Properties predicted by machine learning for possibly hypothetical materials (not calculations):

When Al (001) deposited on C (110) (diamond structure) is calculated with ML-r²SCAN+rVV10 (remark: this method failed a lab check), the work of separation (WoS) is 4.0 J m⁻².

When 1L Sb2Te3 on a NiAl (110) electrode is calculated with ML-r²SCAN+rVV10, the unrelaxed work of adhesion is 1.0 J m⁻².

When Tl(0001) on Nb2O5(110) (B-type pentoxide structure) is calculated with ML-r²SCAN+rVV10 with HSE06 band edges, the ΦBn is 0.9 eV.

We ran ML-r2SCAN on glassy Al2O3-SiO2-Y2O3 (34.4 mol% Al2O3 and 18.3 mol% Y2O3, balance SiO2) (remark: a learned potential made the glass) and found that its predicted Eg (with band tails) is 4.5 eV.

We ran ML-r²SCAN+rVV10 on Au(001) on TaC(001) (rock salt structure) (remark: this method failed a lab check) and found that its work of separation (WoS) is 2.0 J m⁻².

When Mg2SnO4 [P4322] is calculated with ML-r2SCAN, the ion-clamped dielectric constant (r²SCAN) is 3.2.

We ran ML-HSE06 on CsMnHP3O10 [C2/c] and found that its predicted E_gap is 3.0 eV.

When interstitial hydrogen (H_i) in Ga4Sb2SnTe [No. 121] is calculated with an ML model of the study of a defect (r²SCAN+rVV10, against HSE06's band edges) (remark: further charges may be stable), the defect formation energy at mid-gap under the most favorable growth conditions is 1.8 eV.